These calculated values have been blurred a little, so none is exact

At the approximate HSE06 level, the Li_Ga-P_N pair in wurtzite GaN in P63mc (remark: Li_Ga–P_N can rearrange into a lower defect) shows an energy released by the reaction Li_Ga(-2) + P_N(0) → Li_Ga–P_N(-2) of 0.25 eV.